These calculated values have been blurred a little, so none is exact.

We report the approximate DFT-HSE06 binding energy for neutral defects (positive if bound) for a complex of a missing Ga atom and a S substitutional on As (v_{Ga}–S_{As}) in CuAu-I ordered In₀.₅Ga₀.₅As (ordered mixed crystal) (remark: S_As–v_Ga(0) may not be converged; v_Ga can rearrange into a lower defect) as about 1.7 eV.
For the binding energy for neutral defects (positive if bound) for La on Hf's site next to Ta on Hf's site in HfO2 (Pca21), the approximate DFT-HSE06 value is about 4.56 eV.
Density functional theory with approximate DFT-HSE06 puts the binding energy for neutral defects (positive if bound) for a complex of an Y substitutional on Hf and an Al substitutional on Hf (Y_{Hf}–Al_{Hf}) in hafnium dioxide (Pca2₁) at 1.21 eV.
The binding energy for neutral defects (positive if bound) that approximate DFT-HSE06 assigns to a complex of a missing S atom and a N substitutional on S (v_{S}–N_{S}) in 2H-tungsten(IV) sulfide is 0.6 eV.
In this work, the binding energy for neutral defects (positive if bound) for a complex of Si on the N site and a B substitutional on Si (Si_{N}–B_{Si}) in beta-trisilicon tetranitride (P6₃/m) (remark: B_Si–Si_N(0) can rearrange into a lower defect; B_Si–Si_N can rearrange into a lower defect) at the approximate DFT-HSE06 level is 4.33 eV.
